A fitted model's guesses for possibly hypothetical materials:

## bilayer LiAlP2S6
ML-r2SCAN+rVV10 results
remark: this method failed a lab check
work of adhesion: 0.23 J m-2

## β-Ga2O3/β-(Al0.75Ga0.25)2O3, coherently strained to (001)-oriented β-Al0.25Ga1.75O3
an ML model of a dielectric-dependent hybrid + spin-orbit coupling results
remark: this method failed a lab check
VBO (β-Ga2O3 − β-Al1.5Ga0.5O3): 0.3 eV